Output of a DFT surrogate for real and hypothetical materials (not first-principles results)

Calculations on the (211) surface plane of CoAu3 [Pm-3m, No. 221] with ML-r2SCAN yield an electron work function of 4.9 eV. Calculations on the (100) surface plane of Ca4La4Zn9Fe9Cu12 [Pmma, No. 51] with ML-r2SCAN yield an electron work function of 3.4 eV. With ML-r2SCAN, we obtain for the (11-1) surface plane of Tb2W2Ga [C2/c, No. 15] an electron work function of 3.3 eV. Calculations on the (11-20) surface plane of IrAl5 [P6_322, No. 182] with ML-r2SCAN yield an electron work function of 4.3 eV. With ML-r2SCAN, we obtain for the (11-26) surface plane of In3Sn2 [R-3m, No. 166] an electron work function of 4.0 eV. Calculations on the (111) surface plane of Pr4RuAg [F-43m, No. 216] with ML-r2SCAN+rVV10 yield an electron work function of 3.0 eV. Calculations on the (112) surface plane of Mn3Al2B2 [Cmmm, No. 65] with ML-r2SCAN yield an electron work function of 4.5 eV. With ML-r2SCAN, we obtain for the (110) surface plane of MgAg2In [Fm-3m, No. 225] an electron work function of 4.3 eV.